Rough figures, taken from calculations and perturbed at random

crystal  symmetry  system  method  remark  result
AlAs  F-43m  Zn migration by the vacancy mechanism, zinc-blende, on Al's site, paired with a vacancy of Al, charge -4  approximate DFT-r2SCAN  The guest and the vacancy have formal charges of one sign, so they may repel, and be kept together only by the definition  migration energy (Em) for three-dimensional transport 1.57 eV
Si  -  V_Si-mediated C_Si diffusion, singly negative, unpaired electrons: 1  approximate DFT-HSE06  -  migration energy (Em) for three-dimensional transport 2.69 eV
GaSb  F-43m  Mn migration by the interstitial mechanism, zinc-blende, charge +1, unpaired electrons: 4  approximate DFT-r2SCAN  -  migration energy (Em) for three-dimensional transport 0.48 eV
Ge  -  V_Ge-mediated Si_Ge diffusion, doubly negative, unpaired electrons: 2  approximate DFT-r2SCAN  The lowest form has the vacancy as far from the guest as the definition allows, so they may repel, and be kept together only by the definition; At the lowest form or the saddle a carrier is only weakly bound, and spreads over much of the supercell; If the spin changes on the way, to 0 unpaired electrons, the barrier in r2SCAN could be as low as 0.39 eV; If the spin changes on the way, to 0 unpaired electrons, the barrier in HSE06 could be as low as 0.41 eV  migration energy (Em) for three-dimensional transport 0.26 eV
HfO2  P21/c  Ag_i migration, monoclinic, singly positive  approximate DFT-r2SCAN  -  migration energy (Em) for three-dimensional transport 2.53 eV
ZnS  F-43m  V_Zn-mediated Ga_Zn diffusion, zinc-blende, singly negative  approximate DFT-r2SCAN  -  migration energy (Em) for three-dimensional transport 1.35 eV
BN  F-43m  Li_i migration, zinc-blende, singly positive  approximate DFT-HSE06  -  migration energy (Em) for three-dimensional transport 1.52 eV
C  Fd-3m  V_C-mediated Sn_C diffusion, diamond-cubic, doubly negative  approximate DFT-r2SCAN  r2SCAN's barrier changed by -0.90 eV from the smaller supercell to the larger, so it may not be converged in the cell's size  migration energy (Em) for three-dimensional transport 9.75 eV
GeO2  P3121  La_i migration, α-quartz, triply positive  approximate DFT-r2SCAN  -  migration barrier along [0 0 1] 0.01 eV
Ru  P63/mmc  Ag migration by the vacancy mechanism, hcp, on Ru's site, paired with a vacancy of Ru  approximate DFT-r2SCAN  -  migration energy (Em) for three-dimensional transport 2.5 eV
MoS2  P63/mmc  Fe migration by the interstitial mechanism, bulk 2H, charge +1, unpaired electrons: 3  approximate DFT-r2SCAN  -  migration energy in the (0 0 1) plane 0.34 eV
Rh  -  V_Rh-mediated Ge_Rh diffusion  approximate DFT-r2SCAN  -  migration energy (Em) for three-dimensional transport 1.61 eV
ZrO2  P21/c  B_i migration, monoclinic, triply positive  approximate DFT-r2SCAN  -  migration barrier along [0 0 1] 0.92 eV
SnO2  P42/mnm  Zn migration by the interstitial mechanism, rutile, charge +2  approximate DFT-r2SCAN  The lowest form's or the saddle's largest moves, in the smaller cell and then in HSE06, add up to over 0.8 Å, so HSE06's value is less sure  migration barrier along [0 0 1] 0.35 eV
LaAlO3  R-3c  Cu_i migration, rhombohedral, doubly positive, unpaired electrons: 1  approximate DFT-HSE06  -  migration energy (Em) for three-dimensional transport 1.3 eV
ZnO  -  Sb_i migration, triply positive  approximate DFT-r2SCAN  In r2SCAN a form with the displaced host atom further from the guest, or the host further rearranged, lies up to 0.3 eV below the lowest compact form  migration energy in the (0 0 1) plane 1.1 eV
GaAs  -  B_i migration, singly positive  approximate DFT-HSE06  -  migration energy (Em) for three-dimensional transport 0 eV
TaN  P-6m2  Cu migration by the vacancy mechanism, WC-type, on Ta's site, paired with a vacancy of Ta  approximate DFT-r2SCAN  2 of the search's elastic bands or relaxations gave no result, which could hide a lower path  migration energy in the (0 0 1) plane 2.9 eV
Y2O3  Ia-3  Pt_i migration, bixbyite, doubly positive  approximate DFT-r2SCAN  -  migration energy (Em) for three-dimensional transport 1.25 eV
BAs  F-43m  N_i migration, zinc-blende, singly positive  approximate DFT-r2SCAN  -  migration energy (Em) for three-dimensional transport 1.48 eV
YOF  R-3m  Br_i migration, rhombohedral, singly positive  approximate DFT-r2SCAN  -  migration energy (Em) for three-dimensional transport 1.6 eV
La2O3  P-3m1  Mn migration by the interstitial mechanism, hexagonal, charge +2, unpaired electrons: 5  approximate DFT-HSE06  The lowest form's or the saddle's largest moves, in the smaller cell and then in HSE06, add up to over 0.8 Å, so HSE06's value is less sure  migration energy in the (0 0 1) plane 0.25 eV
ZrSiO4  I41/amd  Cl migration by the vacancy mechanism, zircon-type, on O's site, paired with a vacancy of O, charge +1  approximate DFT-r2SCAN  At the highest saddle the closed shell isn't the lowest electronic state  migration energy (Em) for three-dimensional transport 4.41 eV
MgO  Fm-3m  Br migration by the interstitial mechanism, rock-salt, charge +1  approximate DFT-HSE06  The lowest form's or the saddle's largest moves, in the smaller cell and then in HSE06, add up to over 0.8 Å, so HSE06's value is less sure  migration energy (Em) for three-dimensional transport 2.25 eV
SiC  F-43m  B_i migration, 3C, singly positive  approximate DFT-r2SCAN  The lowest form's or the saddle's largest moves, in the smaller cell and then in HSE06, add up to over 0.8 Å, so HSE06's value is less sure  migration energy (Em) for three-dimensional transport 0.9 eV